Surrogate-model predictions

crystal; symmetry; case; method; result
alpha-Al2O3; -; Ga_Al substitution paired with lithium substituting for aluminum; ML-predicted HSE06; reaction energy gain for Ga_Al(0) + Li_Al(-1) → Ga_Al–Li_Al(-1) 0.08 eV
2H-MoS2; P63/mmc; interstitial Cu next to interstitial K; ML-predicted HSE06; energy gain upon Cu_i(-1) + K_i(+1) → Cu_i–K_i(0) 0.59 eV